{"formula": "KMgMoF6", "sg": "No. 74", "xc": "ML-r²SCAN+U+rVV10", "electron effective mass [m₀]": 0.9}
{"formula": "Ti4Co7Ge4", "sg": "No. 47", "xc": "ML-r2SCAN meta-GGA", "shear modulus μ [GPa]": 104}
{"formula": "RhAs2 (rhodium diarsenide)", "sg": "No. 14", "case": "arsenic-site oxygen (OAs), under the most favorable growth conditions for the defect", "xc": "ML-r²SCAN with HSE06 band edges", "remark": "further charges may be stable", "formation energy for E_F in the middle of the band gap [eV]": 1.7}
{"formula": "Li in Ti at 800 K", "xc": "ML-r2SCAN meta-GGA", "GB segregation free energy [eV]": -0.2}